## Sr0.5Ba0.5TiO3/Pb0.5Sr0.5SnO3 interface, (001) orientation, at the in-plane lattice constant of SrTiO3
an ML model of a dielectric-dependent hybrid with spin–orbit coupling results
remark: this method failed a lab check
conduction band offset (Sr0.5Pb0.5SnO3 relative to Ba0.5Sr0.5TiO3): 0.42 eV